- a-La0.54Hf0.46O0.865N0.577: ML-r²SCAN+rVV10 (remark: a learned potential made the glass) mean cationic coordination number ⟨CN⟩ 5.9
- Sr2Ca(HPO4)2(H2PO4)2 [P21/c], (110) surface: ML-DFT-r2SCAN scalar surface stress ½ Tr f (positive if tensile) 0.5 N/m
- orthorhombic Rb4Cu2BiP [Amm2, no. 38]: ML-r²SCAN+rVV10 shifted to the HSE06 gap c-axis refractive index at 589 nm 3.4
- monoclinic OsTe16S7O56 [Pm, no. 6]: ML-r²SCAN+rVV10 shifted to the HSE06 gap ideal solar cell efficiency for a 0.5 μm thick absorber with direct absorption only 7 %
- Nd3Zn3Ga3NiSe13 [P63]: ML-r²SCAN shifted to the HSE06 gap direct optical absorption coefficient α at λ = 589 nm 0 per μm
- tetragonal ZnAuSn2 [P4/mmm, no. 123]: ML-DFT-r2SCAN plasmonic figure of merit −ε′/ε″ at 633 nm 1.3
- tetragonal NaGaThCl6 [P4_2nm, no. 102]: ML-r²SCAN+rVV10 bandgap calculated with spin–orbit coupling (SOC) 3.7 eV
- monoclinic CsLaTe2O6 [C2/m, no. 12]: ML-DFT-HSE06 predicted smallest direct gap 4.7 eV